Estimates for ideal, clean interfaces

{"compound": "Cr3C2(001) with a TaSb2(20-1) overlayer", "method": "estimated r2SCAN+rVV10", "separation work [J/m^2]": 2.65}
{"compound": "TiN(100) with a TiB2(10-11) overlayer", "method": "estimated r2SCAN+rVV10", "separation work [J/m^2]": 2}
{"compound": "MnF2(100) with a CaS(100) overlayer", "method": "estimated r2SCAN+rVV10", "separation work [J/m^2]": 0.62}
{"compound": "Pm-3m BaSnO3(110) on Imma Zn2SnO4(001) [spinel (100)]", "method": "estimated r2SCAN+rVV10", "separation work [J/m^2]": 1.73}